Neural-network predictions for materials that may not exist (not first-principles results):

Calculations on rhombohedral Co2Eu2Ni3Zn6 (R-3m) with ML-r2SCAN meta-GGA yield a plasma frequency of 2.58 eV. With ML-r2SCAN+rVV10, we obtain for monoclinic C2H6Mg (P2_1/c) a hole effective mass m_h* of 3.4 m0.